Machine-learning estimates, not calculations

PdCu3(100)/YGa2(11-20) junction by ML-predicted r²SCAN+rVV10 => work of separation 3.21 J m⁻²
Bi(0001)/rock salt-structured NbC(001) interface by ML-predicted r²SCAN+rVV10 (remark: this method has passed no lab check, and failed one on pairs that react) => work of separation 0.72 J m⁻²
InP(100)/ZnAl2Te4(100) junction by ML-predicted r²SCAN+rVV10 => work of separation 1.26 J m⁻²
Th(111)/Ag3Sn(001) junction by ML-predicted r²SCAN+rVV10 => work of separation 2.37 J m⁻²
P63/mmc Zr(0001) on P4/mbm Nb3B2(111) by ML-predicted r²SCAN+rVV10 => work of separation 4.43 J m⁻²
WB2(10-12)/Cu(110) junction by ML-predicted r²SCAN+rVV10 => work of separation 3.34 J m⁻²
cubic SrZrO3(100)/AgCuS(010) junction by ML-predicted r²SCAN+rVV10 => work of separation 0.67 J m⁻²
Rh(111)/ZrO2(110) (polar orthorhombic hafnia type) interface by ML-predicted r²SCAN+rVV10 (remark: this method failed a lab check: a work of adhesion's change between two substrates) => work of separation 1.81 J m⁻²
P6222 NbGe2(10-10) on P-3m1 ZrTe2(0001) by ML-predicted r²SCAN+rVV10 => work of separation 1.07 J m⁻²
tetragonal BaTiO3(210)/hexagonal CdS(11-20) junction by ML-predicted r²SCAN+rVV10 => work of separation 0.61 J m⁻²
R-3c LaCuO3(01-12) on F-43m ZnS(110) by ML-predicted r²SCAN+rVV10 (remark: this method failed a lab check: work of separation) => work of separation 1.25 J m⁻²
P63/mmc Ti3SiC2(0001) on I41/amd WB(001) by ML-predicted r²SCAN+rVV10 => work of separation 5.33 J m⁻²